Machine-learning estimates for possibly hypothetical materials (not simulated directly):

We ran ML-r2SCAN with HSE06 band edges on the AlGaN₂ (0001̄)/TiSb interface (remark: this method failed a lab check) and found that its electron barrier is 1.09 eV.